Approximate values from a learned model (not simulated directly).

Li2NiCl4 in Cmmm, No. 65 by ML-r²SCAN+U+rVV10 -> Debye temperature 326 K
Fe(SHfN)2 in R3m, No. 160 by ML-r²SCAN+rVV10 -> Debye temperature 344 K
Mg2IrCuAl4 in Amm2, No. 38 by ML-DFT-r2SCAN -> Debye temperature 426 K
Zn6Cd5Cu6Ge3Te14Se6 in C2/c, No. 15 by ML-DFT-r2SCAN -> Debye temperature 208 K